compound & space group & case & theory & remark & result \\
\hline
MgZn3Se4 & P-43m & Au on Mg's site, in the growth that favours it most & ML-r2SCAN with HSE06 band edges & further charges may be stable & midgap formation energy 0.71 eV \\
Au$_2$Rb$_8$O$_3$ & C2/m, No. 12 & gold self-interstitial (Au$_\text{i}$), defect formation energy minimized over growth conditions & ML-r2SCAN with HSE06 band edges & further charges may be stable & midgap formation energy 0.54 eV \\
ZnMg$_2$Se$_2$S & Cmc2$_1$, No. 36 & nickel dopant on a magnesium site (Ni$_\text{Mg}$), defect formation energy minimized over growth conditions & ML-r2SCAN with HSE06 band edges & further charges may be stable & midgap formation energy 0.60 eV \\
AlCs$_3$Sb$_2$ & P$\bar{1}$, No. 2 & platinum dopant on an aluminum site (Pt$_\text{Al}$), defect formation energy minimized over growth conditions & ML-r2SCAN+rVV10 with HSE06 band edges & further charges may be stable & midgap formation energy 1.49 eV \\
Te & P3121 & interstitial Cu & an ML model of the study of a defect (r2SCAN+rVV10, against HSE06's band edges) & further charges may be stable & formation energy of the defect with the Fermi level at mid-gap, under growth conditions that favour it 0.84 eV \\
Cu$_6$As$_4$S$_9$ & P1, No. 1 & germanium dopant on an arsenic site (Ge$_\text{As}$), defect formation energy minimized over growth conditions & ML-r2SCAN with HSE06 band edges & further charges may be stable & midgap formation energy 0.14 eV \\
GaSb & F$\bar{4}$3m, No. 216 & oxygen dopant on an antimony site (O$_\text{Sb}$), defect formation energy minimized over growth conditions & ML-r2SCAN+rVV10 with HSE06 band edges & further charges may be stable & midgap formation energy 2.75 eV \\
SiO$_2$ & C2/c, No. 15 & phosphorus interstitial defect (P$_\text{i}$) & an ML model of the study of a defect (r2SCAN, against HSE06's band edges) & further charges may be stable & formation energy of the defect with the Fermi level at mid-gap, under growth conditions that favour it 5.72 eV \\
Cu$_2$P$_7$ & C2/m, No. 12 & oxygen dopant on a phosphorus site (O$_\text{P}$) & an ML model of the study of a defect (r2SCAN, against HSE06's band edges) & further charges may be stable & formation energy of the defect with the Fermi level at mid-gap, under growth conditions that favour it 2.15 eV \\
VO2 & C2/m & interstitial Mg, in the growth that favours it most & ML-r2SCAN with HSE06 band edges & further charges may be stable & midgap formation energy 0.94 eV \\
LiAlSi2As4 & I-4 & Mg on Li's site & an ML model of the study of a defect (r2SCAN, against HSE06's band edges) & further charges may be stable & formation energy of the defect with the Fermi level at mid-gap, under growth conditions that favour it 0.32 eV \\
SnK$_4$O$_4$ & P$\bar{1}$, No. 2 & barium dopant on a potassium site (Ba$_\text{K}$), defect formation energy minimized over growth conditions & ML-r2SCAN with HSE06 band edges & further charges may be stable & midgap formation energy -0.69 eV \\
BaSiP$_2$O$_8$ & C2/m, No. 12 & aluminum dopant on a silicon site (Al$_\text{Si}$), defect formation energy minimized over growth conditions & ML-r2SCAN with HSE06 band edges & further charges may be stable & midgap formation energy -1.19 eV \\
BaYCuS3 & P21/m & interstitial O & an ML model of the study of a defect (r2SCAN, against HSE06's band edges) & further charges may be stable & formation energy of the defect with the Fermi level at mid-gap, under growth conditions that favour it 1.82 eV \\
CuBSeS & Cc, No. 9 & beryllium dopant on a boron site (Be$_\text{B}$), defect formation energy minimized over growth conditions & ML-r2SCAN with HSE06 band edges & further charges may be stable & midgap formation energy -0.47 eV \\
WCa$_3$O$_6$ & R$\bar{3}$, No. 148 & cobalt dopant on a tungsten site (Co$_\text{W}$), defect formation energy minimized over growth conditions & ML-r2SCAN with HSE06 band edges & further charges may be stable & midgap formation energy 1.81 eV \\
NZP-type SrZr$_4$P$_6$O$_{24}$ & - & lithium dopant on a strontium site (Li$_\text{Sr}$), defect formation energy minimized over growth conditions & ML-r2SCAN with HSE06 band edges & further charges may be stable & midgap formation energy -0.24 eV \\
BaB$_2$Se$_4$ & Cc, No. 9 & arsenic dopant on a selenium site (As$_\text{Se}$), defect formation energy minimized over growth conditions & ML-r2SCAN+rVV10 with HSE06 band edges & further charges may be stable & midgap formation energy 1.18 eV \\
TiZrCa$_2$Si$_2$O$_{10}$ & P$\bar{1}$, No. 2 & promethium dopant on a calcium site (Pm$_\text{Ca}$), defect formation energy minimized over growth conditions & ML-r2SCAN with HSE06 band edges & further charges may be stable & midgap formation energy -1.19 eV \\
BiHSe$_2$O$_6$ & Cc, No. 9 & chromium dopant on a bismuth site (Cr$_\text{Bi}$), defect formation energy minimized over growth conditions & ML-r2SCAN+rVV10 with HSE06 band edges & further charges may be stable & midgap formation energy 1.62 eV \\
CsRb4CuO2Se & P4/mmm & interstitial O, in the growth that favours it most & ML-r2SCAN with HSE06 band edges & further charges may be stable & midgap formation energy 0.80 eV \\
InSe & Pnnm & F on Se's site, in the growth that favours it most & ML-r2SCAN+rVV10 with HSE06 band edges & further charges may be stable & midgap formation energy 0.69 eV \\
ZnMgTe$_2$ & Cm, No. 8 & zinc vacancy (V$_\text{Zn}$), defect formation energy minimized over growth conditions & ML-r2SCAN+rVV10 with HSE06 band edges & further charges may be stable & midgap formation energy 0.80 eV \\
BaLi2SiS4 & I222 & interstitial B & an ML model of the study of a defect (r2SCAN+rVV10, against HSE06's band edges) & further charges may be stable & formation energy of the defect with the Fermi level at mid-gap, under growth conditions that favour it 3.37 eV \\
SrAu2SnSe4 & I222 & Ir on Sn's site, in the growth that favours it most & ML-r2SCAN+rVV10 with HSE06 band edges & further charges may be stable & midgap formation energy 1.70 eV \\
Te$_2$SO$_3$ & Pmn2$_1$, No. 31 & oxygen vacancy (V$_\text{O}$), defect formation energy minimized over growth conditions & ML-r2SCAN with HSE06 band edges & further charges may be stable & midgap formation energy 0.75 eV \\
Mo$_2$ZrO$_8$ & C2/m, No. 12 & aluminum dopant on a zirconium site (Al$_\text{Zr}$), defect formation energy minimized over growth conditions & ML-r2SCAN+rVV10 with HSE06 band edges & further charges may be stable & midgap formation energy 0.98 eV \\
GaGeO3 & P-31m & S on O's site, in the growth that favours it most & ML-r2SCAN with HSE06 band edges & further charges may be stable & midgap formation energy 1.34 eV \\
BaCa2Si3O9 & P-1 & P on Si's site, in the growth that favours it most & ML-r2SCAN with HSE06 band edges & further charges may be stable & midgap formation energy 0.29 eV \\
orthorhombic Ca$_2$Ge & - & magnesium dopant on a calcium site (Mg$_\text{Ca}$), defect formation energy minimized over growth conditions & ML-r2SCAN with HSE06 band edges & further charges may be stable & midgap formation energy 0.19 eV \\
AlNdSrGeO$_6$ & P4/n, No. 85 & ruthenium interstitial defect (Ru$_\text{i}$) & an ML model of the study of a defect (r2SCAN, against HSE06's band edges) & further charges may be stable & formation energy of the defect with the Fermi level at mid-gap, under growth conditions that favour it 8.19 eV \\
AgSi$_2$As$_3$ & Cc, No. 9 & arsenic vacancy (V$_\text{As}$), defect formation energy minimized over growth conditions & ML-r2SCAN with HSE06 band edges & further charges may be stable & midgap formation energy 1.44 eV \\